| Compound | Method | Remark | Modulus of elasticity [GPa] |
|---|---|---|---|
| amorphous Al50Si43Y7 oxynitride with 30% N | ML-r2SCAN+rVV10 | a learned potential made the glass | 150 |
| amorphous Si53Te47 (at.%) | ML-r2SCAN+rVV10 | a learned potential made the glass | 31.2 |